Machine-learning estimates, not calculations

Formula	Theory	Remark	W_sep [J/m²]
rutile-structured osmium dioxide (110)/vanadium (110) interface	estimated r2SCAN+rVV10	this method has passed no lab check, and failed one on pairs that react	5.2
tetragonal zinc silicon arsenide (110) covered by tetragonal NbRu (110)	estimated r2SCAN+rVV10	this method failed a lab check: work of separation	2.83
cubic PtAl (100) covered by ζ-Fe2N-type ditungsten carbide (111)	estimated r2SCAN+rVV10	-	3.42
AgMg(110) on TaC(001) (rock salt structure)	estimated r2SCAN+rVV10	this method has passed no lab check, and failed one on pairs that react	1.57
P4/mmm TiAl(101) on P4/mbm Hf3Ge2(110)	estimated r2SCAN+rVV10	-	3.59
cubic perovskite-structured SrVO3 (110)/rhodium (001) interface	estimated r2SCAN+rVV10	this method has passed no lab check, and failed one on pairs that react	1.76
Fm-3m ScB12(100) on P63/mmc Mg(10-10)	estimated r2SCAN+rVV10	-	2.69
orthorhombic perovskite-structured lanthanum indate (001)/iron (110) interface	estimated r2SCAN+rVV10	this method failed a lab check: a work of adhesion's change between two substrates	2.15
tetragonal iron platinum (001) covered by hexagonal titanium (0001)	estimated r2SCAN+rVV10	-	6.16
Fm-3m Pb(111) on Fm-3m Pt(110)	estimated r2SCAN+rVV10	-	3.32
rhombohedral RbPrSe2 (10-14) covered by hexagonal Ti3Se4 (10-10)	estimated r2SCAN+rVV10	this method failed a lab check: work of separation	0.85
orthorhombic La2TiO5 (100) covered by α-Ta (110)	estimated r2SCAN+rVV10	this method failed a lab check: work of separation	2.02